These calculated values have been blurred a little, so none is exact

| Compound | Space group | System | Functional | Remark | Result |
|---|---|---|---|---|---|
| 3C-SiC | F-43m | Si vacancy | approximate hybrid DFT (HSE06) | v_Si(+1) can rearrange into a lower defect; v_Si can rearrange into a lower defect | (0/+1) charge transition level above the VBM 0.22 eV |
| corundum aluminum(III) oxide | R3̄c | vacancy-assisted diffusion of substitutional fluorine on oxygen sites, singly positive | approximate DFT (r2SCAN) | At the highest saddle the closed shell isn't the lowest electronic state | E_m (3D) 4.84 eV |
| rhombohedral lanthanum aluminium oxide | - | silicon–magnesium defect pair (Si_Al–Mg_Al) | approximate hybrid DFT (HSE06) | - | E_bind (energy cost of separating the pair) for Mg_Al (q = -1) + Si_Al (q = +1) → (Mg_Al-Si_Al) (q = 0) 0.42 eV |
| beta-gallium sesquioxide | C2/m | beryllium–aluminum defect pair (Be_Ga–Al_Ga) | approximate hybrid DFT (HSE06) | - | E_bind (energy cost of separating the pair) for Al_Ga (q = 0) + Be_Ga (q = 0) → (Al_Ga-Be_Ga) (q = 0) -0.05 eV |
| A-type lanthanum sesquioxide | - | silicon–hafnium defect pair (Si_La–Hf_La) | approximate hybrid DFT (HSE06) | the host may rearrange around Hf_La–Si_La(+4); the host may rearrange around Hf_La–Si_La(+5) | (+4/+5) charge transition level above the VBM 0.26 eV |
| diamond cubic elemental silicon | Fd3̄m | indium–germanium defect pair (In_Si–Ge_Si) | approximate hybrid DFT (HSE06) | Ge_Si–In_Si(+1) may not be converged; Ge_Si–In_Si(0) may not be converged; at or just beyond a band edge in HSE06 | (0/+1) charge transition level above the VBM -0.3 eV |
| zincblende gallium monoarsenide | - | sulfur–arsenic defect pair (S_As–As_Ga) | approximate hybrid DFT (HSE06) | at or just beyond a band edge in HSE06 | (−1/+1) charge transition level below the CBM 0.16 eV |
| monoclinic zirconium(IV) oxide | P2₁/c | strontium–lanthanum defect pair (Sr_Zr–La_Zr) | approximate hybrid DFT (HSE06) | - | E_bind (energy cost of separating the pair) for La_Zr (q = -1) + Sr_Zr (q = -2) → (La_Zr-Sr_Zr) (q = -3) -0.39 eV |
| monoclinic HfO2 | P21/c | Nb on Hf's site next to Sn on Hf's site | approximate hybrid DFT (HSE06) | - | (0/+1) charge transition level above the VBM 3.47 eV |
| wurtzite GaN | P63mc | Fe on Ga's site next to interstitial Li | approximate hybrid DFT (HSE06) | - | E_bind (energy cost of separating the pair) for Fe_Ga (q = -1) + Liᵢ (q = +1) → (Fe_Ga-Liᵢ) (q = 0) 0.93 eV |
| zincblende zinc monoselenide | F4̄3m | potassium interstitial migration, singly positive | approximate DFT (r2SCAN) | - | E_m (3D) 0.5 eV |
| cubic BAs | F-43m | As on B's site next to C on As's site | approximate hybrid DFT (HSE06) | As_B–C_As(0) can rearrange into a lower defect; As_B–C_As can rearrange into a lower defect | E_bind (energy cost of separating the pair) for neutral pair from neutral constituents 2.74 eV |
| ordered Hf₀.₅Zr₀.₅O₂ | Pc | lanthanum–aluminum defect pair (La_Zr–Al_Zr), ordered alloy structure | approximate hybrid DFT (HSE06) | the host may rearrange around Al_Zr–La_Zr(0) | (−2/0) charge transition level above the VBM 1.28 eV |
| bixbyite diindium trioxide | Ia3̄ | helium interstitial migration, net charge 0 | approximate hybrid DFT (HSE06) | - | E_m (3D) 0.88 eV |
| B1 magnesium monoxide | - | sodium–lithium defect pair (Na_Mg–Li_Mg) | approximate hybrid DFT (HSE06) | - | E_bind (energy cost of separating the pair) for Li_Mg (q = -1) + Na_Mg (q = -1) → (Li_Mg-Na_Mg) (q = -2) -0.5 eV |
| indium gallium zinc oxide | P2/m | vacancy–aluminum defect pair (v_Ga–Al_Ga), ordered alloy structure | approximate hybrid DFT (HSE06) | the host may rearrange around Al_Ga–v_Ga(0); Al_Ga–v_Ga can rearrange into a lower defect; the host may rearrange around v_Ga(0); v_Ga can rearrange into a lower defect | E_bind (energy cost of separating the pair) for Fermi energy at mid-gap -0.33 eV |
| alpha-quartz germanium(IV) oxide | - | vacancy–hafnium defect pair (v_Ge–Hf_Ge) | approximate hybrid DFT (HSE06) | the host may rearrange around Hf_Ge–v_Ge(+1) | (0/+1) charge transition level above the VBM 0.29 eV |
| zinc telluride | F4̄3m | tellurium divacancy (v_Te–v_Te) | approximate hybrid DFT (HSE06) | v_Te–v_Te can rearrange into a lower defect; v_Te can rearrange into a lower defect | E_bind (energy cost of separating the pair) for v_Te (q = 0) + v_Te (q = 0) → (v_Te-v_Te) (q = 0) 0.35 eV |
| alpha-quartz silicon(IV) oxide | P3₂21 | sulfur–aluminum defect pair (S_O–Al_Si) | approximate hybrid DFT (HSE06) | Al_Si–S_O(+3) may not be converged; S_O(+2) may not be converged; the host may rearrange around S_O(+2) | E_bind (energy cost of separating the pair) for Al_Si (q = +1) + S_O (q = +2) → (Al_Si-S_O) (q = +3) 4.18 eV |
| rutile tin(IV) oxide | P4₂/mnm | arsenic interstitial migration, net charge +5 | approximate DFT (r2SCAN) | - | migration barrier E_m in the [0 0 1] direction 1.27 eV |
| fluorite-type calcium difluoride | Fm3̄m | tantalum interstitial migration, doubly positive, unpaired electrons: 1 | approximate DFT (r2SCAN) | - | E_m (3D) 2.68 eV |
| cubic scandium sesquioxide | Ia3̄ | silicon–magnesium defect pair (Si_Sc–Mg_Sc) | approximate hybrid DFT (HSE06) | the host may rearrange around Mg_Sc(+1) | E_bind (energy cost of separating the pair) for Mg_Sc (q = +1) + Si_Sc (q = +1) → (Mg_Sc-Si_Sc) (q = +2) 0.43 eV |
| zincblende Si₀.₅Ge₀.₅ | F4̄3m | vacancy–tin defect pair (v_Si–Sn_Ge), ordered alloy structure | approximate hybrid DFT (HSE06) | - | (−1/0) charge transition level above the VBM 0.33 eV |
| diamond-cubic Ge | Fd-3m | N on Ge's site next to interstitial H | approximate hybrid DFT (HSE06) | N_Ge–H_i(-1) may not be converged | E_bind (energy cost of separating the pair) for Fermi energy at the conduction band edge 1.56 eV |
| ZB indium monophosphide | - | vacancy–oxygen defect pair (v_In–O_P) | approximate hybrid DFT (HSE06) | O_P–v_In can rearrange into a lower defect | (−1/0) charge transition level above the VBM 0.58 eV |
| w-aluminium nitride | - | sulfur–calcium defect pair (S_N–Ca_Al) | approximate hybrid DFT (HSE06) | - | E_bind (energy cost of separating the pair) for Ca_Al (q = -1) + S_N (q = +1) → (Ca_Al-S_N) (q = 0) 0.85 eV |